Neural-network predictions for possibly hypothetical materials (not first-principles results).

amorphous gallium-lanthanum-zirconium (41 at.% Ga, 37 at.% La and 22 at.% Zr); ML-r2SCAN (remark: a learned potential made the glass); mass density ρm: 6.35 g/cm³
amorphous germanium-antimony-selenium (40 at.% Ge, 13 at.% Sb and 47 at.% Se); ML-r²SCAN+rVV10 (remark: a learned potential made the glass); mass density ρm: 4.95 g/cm³
amorphous silicon-antimony-tellurium-selenium (10 at.% Si, 19 at.% Sb, 33 at.% Te and 38 at.% Se); ML-r²SCAN+rVV10 (remark: a learned potential made the glass); mass density ρm: 4.92 g/cm³
amorphous Al29.9Si5Ti3.4O61.7; ML-r²SCAN+rVV10 (remark: a learned potential made the glass); mass density ρm: 3.14 g/cm³
amorphous Si56Mg44 oxynitride with 28% N; ML-r²SCAN+rVV10 (remark: a learned potential made the glass); mass density ρm: 2.84 g/cm³
amorphous Co54B30Zr8Fe8; ML-r2SCAN (remark: a learned potential made the glass); mass density ρm: 7.73 g/cm³
amorphous Te51Mg38Ti11 oxide; ML-r²SCAN+rVV10 (remark: a learned potential made the glass); mass density ρm: 4.76 g/cm³
amorphous Sr86Si9Al5 oxide; ML-r²SCAN+rVV10 (remark: a learned potential made the glass); mass density ρm: 4.32 g/cm³